Predictions of a model fitted to DFT for possibly hypothetical materials:

We ran ML-r2SCAN meta-GGA on Zr5Nb4Ga (space group P4/mmm) and found that its stiffness matrix element C44 is 35 GPa.

When Sr2YInTe5 (space group Cmc21, orthorhombic) is calculated with ML-r2SCAN+rVV10 and r2SCAN, the stiffness matrix element C44 is 15 GPa.

We ran ML-r2SCAN+rVV10 on C8H5FO4 (space group P21/m, monoclinic) and found that its stiffness matrix element C44 is 8 GPa.

We ran ML-r2SCAN meta-GGA on Ti2Nb2FeW3 (space group P63/mmc, hexagonal) and found that its stiffness matrix element C44 is 60 GPa.